{"formula": "DyMgFe4", "sg": "Cmmm", "case": "(131) surface", "xc": "ML-DFT (r2SCAN)", "vacuum work function [eV]": 3.73}
{"formula": "BaCuSnS3", "sg": "P21/m", "xc": "ML-r2SCAN+rVV10", "formation energy per atom [eV atom⁻¹]": -1.08}
{"formula": "OsPa", "sg": "Cmcm", "case": "V_Os^{0} defect, Os-rich", "xc": "ML-DFT (r2SCAN)", "energy of formation [eV]": 1.60}
{"formula": "Sr(10-10) [P63/mmc] on top of Ba2SnO4(001) [I4/mmm], lattice match 2", "xc": "ML-r2SCAN+rVV10 with HSE06 band edges", "remark": "this method failed a lab check", "Schottky barrier height for electrons [eV]": 0.32}
{"formula": "Ga11Ti5", "sg": "P4mm", "xc": "ML-PBEsol + SOC", "electrical resistivity at 300 K [micro-ohm cm]": 26.4}
{"formula": "Fe2B3", "sg": "P21/m", "xc": "ML-DFT-PBEsol", "electrical resistivity at 300 K [micro-ohm cm]": 42.8}
{"formula": "SrS(100) [Fm-3m] on a Ge4As2Te7(0001) [R-3m] substrate", "xc": "ML-r2SCAN+rVV10 with HSE06 band edges", "valence band offset E_v(SrS) − E_v(Ge4As2Te7) [eV]": -0.95}
{"formula": "SnAuTb", "sg": "P63mc", "case": "V_Tb^{0} defect, Tb-rich", "xc": "ML-DFT (r2SCAN)", "energy of formation [eV]": 3.02}
{"formula": "Mo2NiCoO6F4", "sg": "Amm2", "xc": "ML-r2SCAN+U", "effective mass of a hole (m*_h) [m_e]": 11.0}
{"formula": "MoLi4O5", "sg": "I-4", "xc": "ML-r2SCAN+U", "modulus of rigidity [GPa]": 36.4}
{"formula": "BaCu2O2(001) [I41/amd] on a Si(100) [Fd-3m] substrate", "xc": "ML-r2SCAN+rVV10 with HSE06 band edges", "valence band offset E_v(BaCu2O2) − E_v(Si) [eV]": -1.16}
{"formula": "FeCa2VN4", "sg": "Pmn21", "xc": "ML-DFT (r2SCAN)", "effective mass of a hole (m*_h) [m_e]": 3.6}
{"formula": "AuCuSe", "sg": "C2/m", "case": "(10-1) surface plane", "xc": "ML-DFT (r2SCAN)", "ΔE_CO* (r2SCAN) [eV]": -0.61}
{"formula": "Mg6SiO8", "sg": "Fm-3m", "case": "O_i defect, in the growth that favours it most", "xc": "ML-r2SCAN with HSE06 band edges", "remark": "further charges may be stable", "ΔH_f (E_F = E_VBM + E_g/2) [eV]": 3.75}
{"formula": "CuP2O6", "sg": "P21/c", "xc": "ML-r2SCAN, quasi-harmonic to first order", "mean linear thermal expansion coefficient at 300 K from r2SCAN [×10⁻⁶ K⁻¹]": 10.0}
{"formula": "LiSn2IBr4", "sg": "C2/m", "xc": "ML-hybrid DFT (HSE06)", "estimated VBM–CBM gap [eV]": 2.84}
{"formula": "KTa0.25Nb0.75O3–CaSnO3 heterointerface, coherently strained to (001)-oriented K0.5Ag0.5Ta0.75Sb0.25O3", "xc": "an ML model of a dielectric-dependent hybrid + SOC", "remark": "this method failed a lab check", "valence band offset E_v(KTa0.25Nb0.75O3) − E_v(CaSnO3) [eV]": 0.77}
{"formula": "NiBaAs2O7", "sg": "P-1", "xc": "ML-hybrid DFT (HSE06)", "ion-clamped dielectric constant": 3.13}
{"formula": "NiTi on an amorphous SiO2 substrate", "xc": "ML-DFT (r2SCAN)", "remark": "a learned potential made the glass; this method failed a lab check", "metal gate effective work function [eV]": 3.87}
{"formula": "Rb2LiH3", "sg": "Cmcm", "xc": "ML-r2SCAN+rVV10", "formation energy per atom [eV atom⁻¹]": -0.33}
{"formula": "BiGdSe3", "sg": "C2/m", "xc": "ML-DFT (r2SCAN)", "average electron effective mass [m_e]": 0.49}
{"formula": "crystalline NbScC2 on an amorphous HfSiO4 substrate, with 2 O/nm² at the interface", "xc": "ML-DFT (r2SCAN)", "remark": "a learned potential made the glass; this method failed a lab check", "metal gate effective work function [eV]": 3.83}
{"formula": "C9H16O4", "sg": "P-1", "xc": "ML-r2SCAN+rVV10 and HSE06", "static relative permittivity": 3.62}
{"formula": "Al3Sc(111) on Li-ended LiAlO2(101) (γ-LiAlO2 structure)", "xc": "ML-r2SCAN+rVV10", "remark": "this method failed a lab check", "interface separation energy [J m-2]": 0.84}